Compound	Symmetry	System	Method	Remark	Result
As2S3	P21/c, monoclinic	Cl_S center	ML-HSE06 hybrid DFT	further charges may be stable	(0/1-) acceptor level above the valence band 2.14 eV
RbW3S3	P63/m, hexagonal	(21-30) facet	ML-r²SCAN+rVV10	-	work function 3.22 eV
Pd with F in solid solution (500 K)	-	-	ML-r2SCAN meta-GGA	-	Gibbs free energy of grain boundary segregation -0.73 eV
LaYCu2O2Se2	P4mm, tetragonal	-	ML-r2SCAN meta-GGA	without LO-TO splitting	top zone-centre optical mode 479 cm-1